Surrogate-model predictions for real and hypothetical materials.

Task: estimate the ML-r2SCAN+rVV10 shifted to the HSE06 gap result for rhombohedral Mn2GeI6 [R-3m].
Answer: direct absorption coefficient at 589 nm 0 per μm